NaTlS2O7 (P-1), interstitial sulfur (S_i) by ML-hybrid DFT (HSE06) (remark: further charges may be stable) => transition level below conduction band (+1/0) 3.5 eV
MgCu11Ga (C2/m) by ML-DFT (r2SCAN) => rms Fermi velocity 8 ×10⁵ m/s
Rb2ScPuSe4 (P2/m) by ML-r2SCAN+rVV10 shifted to the HSE06 gap => onset of direct absorption at 1 per μm 2.2 eV
BiNaTeO6 (P312) by ML-DFT (r2SCAN) => elastic constant (C11) 194 GPa
Ag2CdPbF8 (P-1) by ML-DFT (r2SCAN) => universal anisotropy index 1.7
Zn6Cu (Cmcm) by ML-DFT (r2SCAN) => net moment 0.00 μB per atom
Ga4AgP (Cmm2) by ML-DFT (r2SCAN) => permittivity at 633 nm (ε1) -4
K2MnGeO4 (Pc) by ML-r2SCAN+U and HSE06 => largest shear thickness coupling k2 16 %
BaPdSnGe2 (P312) by ML-DFT (r2SCAN) => reflectance (650 nm) 53 %
CoCr2Te4 (C2/m) by ML-DFT (r2SCAN) => universal anisotropy index 0.25
CsAu3Al2 (Pnma) by ML-DFT (r2SCAN) => resistivity times mean free path along best axis 21 ×10⁻¹⁶ Ω m²
Sr3Zn2Al (Pnma) by ML-DFT (r2SCAN) => resistivity times mean free path 35 ×10⁻¹⁶ Ω m²
Cu3PSe2S2 (Pmn21) by ML-r2SCAN shifted to the HSE06 gap => direct absorption at 589 nm 5 per μm
CaLaSn6 (R-3m) by ML-DFT (r2SCAN) => cohesive energy 3.6 eV/atom
Sr2YO3 (C2/m) by ML-r2SCAN+rVV10 => interband ε2 (0.75 eV) 1.3
BaPtCuAl5 (Imm2) by ML-DFT (r2SCAN) => width of hyperbolic range 0.00 eV
Sc16ZnCu4Ir (P-1) by ML-DFT (r2SCAN) => hydrostatic bulk modulus 75 GPa
Pt2CoSb (I4/mmm) by ML-DFT (r2SCAN) => interband ε2 (1.5 eV) 27
La2CeNi2W2O13 (C2/c) by ML-r2SCAN+U+rVV10 => largest atomic moment 1.7 μB
Ba4Mn3O7(BO3) (Amm2) by ML-r2SCAN+U => minimum lattice thermal conductivity 1.1 W/(m K)
PrZn2Cu9 (P63/mmc) by ML-DFT (r2SCAN) => interband ε2 (0.5 eV) 163
Li6V2OF11 (P1) by ML-r2SCAN+U => net moment 0.14 μB per atom
HfS3(001) covered by Mo(111) by ML-r2SCAN+rVV10 => interface dipole -0.8 eV
K3AgW2O8 (P-3m1) by ML-r2SCAN shifted to the HSE06 gap => refractive index at long wavelengths 1.8